Estimated by a model fitted to DFT

Within estimated DFT-HSE06, the P_Sb–Cu_Ga complex in gallium(III) antimonide-I (remark: shallow levels aren't counted) is found to have a (-1/-2) CTL above the VBM of 0.24 eV. Within ML-DFT-HSE06, Ga on C's site next to Sb on Si's site in 4H-SiC (P63mc) (remark: shallow levels aren't counted) is found to have a (+2/+1) CTL above the VBM of 0.2 eV. Within ML-predicted DFT-HSE06, the P_W–O_S complex in 2H-tungsten(IV) sulfide (P6₃/mmc, no. 194) (remark: shallow levels aren't counted) is found to have a (0/-1) CTL above the VBM of 0.16 eV. The Si_Ga–Re_Ga complex in CuAu-I ordered GaInAs₂ (P-4m2, no. 115) (an ordered alloy) was studied in ML-DFT-HSE06 (remark: shallow levels aren't counted), where its (+2/+1) CTL above the VBM equals 0.17 eV. Within estimated DFT-HSE06, the v_Al–Cd_Al complex in theta-aluminum(III) oxide (remark: shallow levels aren't counted) is found to have a (+1/0) CTL above the VBM of 0.75 eV. The Sn_C–Si_C complex in diamond (carbon) was studied in surrogate DFT-HSE06 (remark: shallow levels aren't counted), where its (+1/0) CTL above the VBM equals 1.18 eV. Within ML-DFT-HSE06, Ga on Zr's site next to In on Zr's site in monoclinic ZrO2 (P21/c) (remark: shallow levels aren't counted) is found to have a (+1/0) CTL above the VBM of 0.42 eV. The Si_O–Cu_Zn complex in wurtzite zinc monoxide (P6₃mc, no. 186) was studied in estimated DFT-HSE06 (remark: shallow levels aren't counted), where its (+1/0) CTL above the VBM equals 1.32 eV. The Na_Y–Ge_Y complex in C-type yttrium sesquioxide was studied in estimated DFT-HSE06 (remark: shallow levels aren't counted), where its (+1/0) CTL above the VBM equals 0.99 eV. The Ga_N–Al_Ga complex in wurtzite gallium mononitride was studied in surrogate DFT-HSE06 (remark: shallow levels aren't counted), where its (+1/0) CTL above the VBM equals 1.83 eV. Within surrogate DFT-HSE06, the Crᵢ–P_O complex in cubic scandium sesquioxide (remark: shallow levels aren't counted) is found to have a (+8/+7) CTL above the VBM of 1.08 eV. Within estimated DFT-HSE06, Mg on Hf's site next to W on Hf's site in HfO2 (Pca21) (remark: shallow levels aren't counted) is found to have a (+3/+2) CTL above the VBM of 0.41 eV. Within surrogate DFT-HSE06, Ga on O's site next to Y on Hf's site in HfSiO4 (I41/amd) (remark: shallow levels aren't counted) is found to have a (+2/0) CTL above the VBM of 3.06 eV. Within ML-DFT-HSE06, the v_As–Te_As complex in c-boron monoarsenide (remark: shallow levels aren't counted) is found to have a (+2/+1) CTL above the VBM of 0.25 eV. Within ML-DFT-HSE06, Mn on In's site next to interstitial N in zinc-blende InP (F-43m) (remark: shallow levels aren't counted) is found to have a (+1/0) CTL above the VBM of 0.26 eV. Nb on Si's site next to interstitial vanadium (V, which isn't a vacancy) in alpha-quartz SiO2 (P3221) was studied in ML-estimated DFT-HSE06 (remark: shallow levels aren't counted), where its (+3/+2) CTL above the VBM equals 2.22 eV. Within ML-predicted DFT-HSE06, the P_Ge–Nb_Ge complex in quartz-type germanium(IV) oxide (remark: shallow levels aren't counted) is found to have a (+2/+1) CTL above the VBM of 3.78 eV. The Cl_O–As_Be complex in wurtzite beryllium monoxide was studied in ML-estimated DFT-HSE06 (remark: shallow levels aren't counted), where its (+4/+2) CTL above the VBM equals 1.79 eV. Within ML-DFT-HSE06, Ag on Al's site next to Cu on Al's site in rhombohedral LaAlO3 (R-3c) (remark: shallow levels aren't counted) is found to have a (0/-1) CTL above the VBM of 0.95 eV. The Mnᵢ–Sn_Zn complex in zinc telluride (F-43m, no. 216) was studied in surrogate DFT-HSE06 (remark: shallow levels aren't counted), where its (+3/+1) CTL above the VBM equals 0.48 eV. Within surrogate DFT-HSE06, the Naᵢ–v_Ge complex in diamond-cubic germanium (remark: shallow levels aren't counted) is found to have a (-2/-3) CTL above the VBM of 0.46 eV. The Sc_Al–Mn_Al complex in w-aluminium nitride was studied in ML-estimated DFT-HSE06 (remark: shallow levels aren't counted), where its (+1/0) CTL above the VBM equals 1.3 eV. Within surrogate DFT-HSE06, Ag on Ce's site next to Ta on Ce's site in ceria (CeO2) (Fm-3m) (remark: shallow levels aren't counted) is found to have a (+2/+1) CTL above the VBM of 0.49 eV. Within ML-predicted DFT-HSE06, the Feᵢ–Al_In complex in bixbyite diindium trioxide (Ia-3, no. 206) (remark: shallow levels aren't counted) is found to have a (+2/+1) CTL above the VBM of 2 eV.